Surrogate-model predictions

According to surrogate HSE06, the nearest-neighbour pair of Si at a site normally held by Hf and a single Si atom replacing O in monoclinic HfO2 has a fixed-charge binding energy (q = -2) of 2.19 eV.